## amorphous Sb70Sc30 oxynitride with 35% N
ML-r2SCAN meta-GGA results
remark: a learned potential made the glass
estimated gap with tail states: 2.11 eV

## a-Si₀.₄₄Al₀.₃Y₀.₂₆O₁.₇₂
ML-HSE06 hybrid DFT results
remark: a learned potential made the glass
estimated gap with tail states: 5.70 eV

## a-Ge₀.₀₉Se₀.₂₆S₀.₆₅
ML-r2SCAN+D3 results
remark: a learned potential made the glass
estimated gap without tail states: 2.18 eV

## a-Ga₀.₂₉As₀.₀₈Se₀.₆₃
ML-HSE06 hybrid DFT results
remark: a learned potential made the glass
estimated gap without tail states: 2.25 eV

## a-MgSiOxNy (Mg:Si = 60:40, O:N = 61:39)
ML-HSE06 hybrid DFT results
remark: a learned potential made the glass
estimated gap with tail states: 3.82 eV

## a-SiTaScOxNy (Si:Ta:Sc = 67:23:10, O:N = 70:30)
ML-HSE06 hybrid DFT results
remark: a learned potential made the glass
estimated gap with tail states: 3.64 eV

## amorphous As51Ga3Se41S5
ML-r2SCAN+D3 results
remark: a learned potential made the glass
estimated gap without tail states: 1.58 eV

## a-Ge₀.₂₁As₀.₇₉
ML-r2SCAN+D3 results
remark: a learned potential made the glass
estimated gap without tail states: 1.36 eV

## a-Ge₀.₂₅Si₀.₂₄Se₀.₅₁
ML-r2SCAN+D3 results
remark: a learned potential made the glass
estimated gap without tail states: 1.68 eV

## a-Ga₀.₁₆Ge₀.₀₉As₀.₂₃Se₀.₅₂
ML-HSE06 hybrid DFT results
remark: a learned potential made the glass
estimated gap without tail states: 2.12 eV

## a-Si₀.₈₂Sc₀.₁₈O₁.₉₁
ML-r2SCAN meta-GGA results
remark: a learned potential made the glass
estimated gap with tail states: 4.52 eV

## a-AlScYOxNy (Al:Sc:Y = 79:11:10, O:N = 73:27)
ML-HSE06 hybrid DFT results
remark: a learned potential made the glass
estimated gap with tail states: 4.08 eV

## a-Si₀.₅₇Al₀.₃La₀.₁₃O₁.₇₈₅
ML-HSE06 hybrid DFT results
remark: a learned potential made the glass
estimated gap with tail states: 5.66 eV

## amorphous Ga19Si30As8S43
ML-HSE06 hybrid DFT results
remark: a learned potential made the glass
estimated gap without tail states: 2.40 eV

## a-Si₀.₄₁S₀.₅₉
ML-HSE06 hybrid DFT results
remark: a learned potential made the glass
estimated gap without tail states: 3.37 eV

## a-Ge₀.₃₈Si₀.₀₉Se₀.₃₄S₀.₁₉
ML-HSE06 hybrid DFT results
remark: a learned potential made the glass
estimated gap without tail states: 2.12 eV